Surrogate-model predictions

| Formula | Symmetry | Case | Functional | Result |
|---|---|---|---|---|
| HfO2 | Pca21 | Mg on Hf's site next to interstitial vanadium (V, which isn't a vacancy) | estimated HSE | E_b (energy cost of separating the pair) for Mg_Hf′′ + vanadium_i^• ⇌ (Mg_Hf-vanadium_i)′ 1.01 eV |
| β-Ga2O3 | C2/m, No. 12 | Li-Zr pair (Li_i–Zr_Ga) | estimated HSE | E_b (energy cost of separating the pair) for Fermi level at the host's own trapped hole's level -0.39 eV |
| alpha-Al2O3 | R-3c, No. 167 | Li-Cd pair (Li_Al–Cd_Al) | ML-estimated HSE | E_b (energy cost of separating the pair) for Fermi level at the valence band maximum 0.07 eV |
| low quartz (SiO2) | - | Fe-C pair (Fe_i–C_O) | estimated HSE | E_b (energy cost of separating the pair) for Fermi level at the valence band maximum -1.99 eV |
| AlN | - | Fe-As pair (Fe_Al–As_N) | ML-HSE | E_b (energy cost of separating the pair) for neutral defects 0.54 eV |
| BN | F-43m, No. 216 | Na-Be pair (Na_i–Be_B) | estimated HSE | E_b (energy cost of separating the pair) for Be_B′ + Na_i^• ⇌ (Be_B-Na_i)^× 1.15 eV |
| 4H-SiC | P63mc | Ag on Si's site next to O on Si's site | ML-HSE | E_b (energy cost of separating the pair) for neutral defects 2.28 eV |